Rough figures, taken from calculations and perturbed at random

approximate HSE06 run on α-Al2O3, nearest-neighbour configuration of substitutional N on the O site and N on the O sublattice finished: equilibrium binding energy at the conduction band's bottom = -0.44 eV
approximate HSE06 run on beta-Si3N4 (space group P63/m), complex of Ge at a site normally held by Si and Hf substituting for Si at nearest-neighbour separation finished: stabilization energy of the pair in Ge_Si(0) + Hf_Si(0) → Ge_Si–Hf_Si(0) = -0.11 eV
approximate HSE06 run on HfZrO4 (space group Pc), Al_Zr substitution next to a missing O atom, an ordered alloy finished: fixed-charge binding energy (q = +1) = 0.96 eV
approximate HSE06 run on wurtzite ZnO, N substituting for O next to Si substituting for Zn finished: binding energy (positive if they attract) (between neutral defects) = 3.36 eV
approximate HSE06 run on monoclinic ZrO2 (space group P21/c), Cl on the O sublattice immediately neighbouring a single Ca atom replacing Zr (remark: the host may rearrange around Ca_Zr–Cl_O(+2); a lower state of Ca_Zr–Cl_O(+2) may be missing; the host may rearrange around Ca_Zr(0)) finished: defect-pair binding energy for Ca_Zr(0) + Cl_O(+2) → Ca_Zr–Cl_O(+2) = 0.78 eV
approximate HSE06 run on hexagonal La2O3 (space group P-3m1), N on the O site paired with Zr on the La site (remark: the host may rearrange around N_O(+2)) finished: binding energy (positive if they attract) (N_O(+2) + Zr_La(+1) → N_O–Zr_La(+3)) = 0.4 eV
approximate HSE06 run on monoclinic HfO2, Ti substituting for Hf adjacent to one Sn atom in place of a host Hf atom finished: binding energy (positive if they attract) (between neutral defects) = 0.08 eV
approximate HSE06 run on c-In2O3, interstitial F next to interstitial F (remark: F_i–F_i can rearrange into a lower defect; F_i can rearrange into a lower defect) finished: binding energy (positive if they attract) (F_i(-1) + F_i(0) → F_i–F_i(-1)) = 0.13 eV
approximate HSE06 run on wurtzite AlN (space group P63mc), Al vacancy adjacent to Ca at a site normally held by Al (remark: Ca_Al–v_Al can rearrange into a lower defect; v_Al can rearrange into a lower defect) finished: charge-conserving binding energy for Ca_Al(-1) + v_Al(-1) → Ca_Al–v_Al(-2) = 0.1 eV
approximate HSE06 run on diamond-cubic Ge, 1NN complex of the H_i defect with the As-on-Ge substitution finished: binding energy associated with As_Ge(+1) + H_i(-1) → As_Ge–H_i(0) = 0.79 eV
approximate HSE06 run on α-quartz SiO2, Ge_Si substitutional defect immediately neighbouring a single Cu interstitial finished: binding energy with the Fermi level at the valence band's top = 0.2 eV
approximate HSE06 run on silicon, nearest-neighbour pair of one Zn atom in place of a host Si atom and an extra C atom between lattice sites (remark: Zn_Si–C_i(+1) can rearrange into a lower defect; Zn_Si–C_i(+1) has rearranged away from the named sites; the host may rearrange around Zn_Si–C_i(+1); Zn_Si–C_i can rearrange into a lower defect) finished: binding energy associated with Zn_Si(0) + C_i(+1) → Zn_Si–C_i(+1) = 2.02 eV